Values estimated by a neural network for known or invented materials (not simulated directly)

Crystal; Space group; System; Method; Remark; Result
La4Si2O7Te3; I41/amd; -; ML-DFT-r2SCAN; -; electronic permittivity 5.9
C in Ni at 600 K; -; -; ML-DFT-r2SCAN; -; free energy of segregation to grain boundaries -0.8 eV
4H-SiC/amorphous Nb2Si2O9 interface; -; -; ML-r²SCAN with hybrid band edges; "a learned potential made the glass; this method failed a lab check"; electron barrier 0.5 eV
Ra4Cr6CuAsRh2S15; P4/nmm; Li on Ra's site; ML-r²SCAN with HSE06 band edges; further charges may be stable; transition level above valence band (0/-1) 0.2 eV
Hf3GeO8; P-1; neutral Ge vacancy defect, Ge-rich; ML-DFT-r2SCAN; -; formation energy 9.5 eV
Ba6Ca4Y2HfO15; P3; -; ML-DFT-r2SCAN; without LO-TO splitting; highest zone-center phonon 638 cm-1
Ba22Pd15Au12; C2/m; -; ML-DFT-r2SCAN; -; bulk modulus 34 GPa
K2HgSnTe4; I-4; (100) surface, from the bulk band edges; ML-DFT-HSE06; -; ionization potential 5.6 eV